AgNaO₈Rb₄W₂ (Cm, No. 8), at a temperature of 300 K | ML-r2SCAN+U | isochoric heat capacity: 1.73 MJ/(m³ K)
Fe6Ni3S4O8 (Pmmm) | ML-r2SCAN+rVV10 | magnetic moment: 0.001 μB per atom
rhombohedral InGaZnO₄(112̄0) with a SiC(110) (F4̄3m) overlayer | ML-r2SCAN+rVV10 | interface dipole: 1.27 eV
BaF₇Li₂Rb₂ (Pmma, No. 51) | ML-r²SCAN | longitudinal sound speed: 4.11 km/s